A fitted model's guesses for real and hypothetical materials:

At the ML-DFT-r2SCAN level, C$_{3}$Ga$_{2}$N$_{6}$ in R$\bar{3}$c shows a polaron mass for holes of 6 m_e.
According to ML-r²SCAN+rVV10 and r²SCAN, BaOSb$_{2}$SrZn$_{2}$ in I4mm has a polaron mass for holes of 0.4 m_e.
At the ML-DFT-r2SCAN level, HfPdSn in F$\bar{4}$3m shows a polaron mass for holes of 0.7 m_e.
At the ML-r²SCAN+rVV10 and r²SCAN level, IrMo$_{4}$O$_{16}$W$_{3}$ in C2 shows a polaron mass for holes of 4 m_e.
At the ML-DFT-r2SCAN level, Cu$_{2}$Ho$_{2}$Pb$_{2}$SSe$_{6}$ in Pnma shows a polaron mass for holes of 1.0 m_e.
According to ML-DFT-r2SCAN, Al$_{2}$O$_{4}$Te in I4/m has a polaron mass for holes of 3.2 m_e.
According to ML-DFT-r2SCAN, Sr2PdZrO6 in P21/c has a polaron mass for holes of 7 m_e.
At the ML-DFT-r2SCAN level, InNbPd in F$\bar{4}$3m shows a polaron mass for holes of 0.6 m_e.